Surrogate-model predictions

crystal & method & remark & work of separation (WoS) [J m⁻²] \\
\hline
Os(0001) on a FePt(100) substrate & ML-predicted r²SCAN+rVV10 & - & 4.8 \\
TiSe(10-10) on a Pd(111) substrate & ML-predicted r²SCAN+rVV10 & - & 2.7 \\
Fddd Ag2SeO4(011) on Fd-3m Co3O4(110) & ML-predicted r²SCAN+rVV10 & - & 1.4 \\
NiAl(110) on a SiSe2(100) substrate & ML-predicted r²SCAN+rVV10 & this method failed a lab check: work of separation & 0.3 \\
Y5Si3(0001) on a hexagonal BN(0001) substrate & ML-predicted r²SCAN+rVV10 & this method failed a lab check: work of separation & 0.6 \\
Ta2B(101) on an Au(100) substrate & ML-predicted r²SCAN+rVV10 & - & 3.9 \\
Pm-3n W(110) on Fm-3m ThO2(110) & ML-predicted r²SCAN+rVV10 & this method failed a lab check: work of separation & 2.1 \\
P63/mmc Ti(0001) on Fd-3m Si(110) & ML-predicted r²SCAN+rVV10 & this method failed a lab check: work of separation & 3.9 \\
TiN(100) on a NiCl2(0001) substrate & ML-predicted r²SCAN+rVV10 & this method failed a lab check: work of separation & 0.6 \\
rhombohedral LaAlO3(11-20) on a La2Hf2O7(110) substrate & ML-predicted r²SCAN+rVV10 & - & 0.9 \\
Pm-3n Nb3Sn(100) on Im-3m Ra(110) & ML-predicted r²SCAN+rVV10 & - & 1.5 \\
Ta5Si3(211) on a GaSe(0001) (P63/mmc) substrate & ML-predicted r²SCAN+rVV10 & this method failed a lab check: work of separation & 0.7 \\